* YTi₄N₅(101̄0) surface (P6₃/mmc): ML-RPBE RPBE-calculated oxygen adsorption energy ΔE_O* -2.01 eV
* HfPtCuAl(100) surface (F4̄3m): ML-RPBE RPBE-calculated oxygen adsorption energy ΔE_O* -2.07 eV
* PbErCuSe₃(210) surface (Pnma): an ML model of the study of adsorption in HSE06+D4 (starting from r2SCAN's structures) ΔE_H* (HSE06+D4) 0.92 eV
* CuAg₂(151) surface (Cmcm): ML-RPBE RPBE-calculated hydrogen adsorption energy ΔE_H* 0.14 eV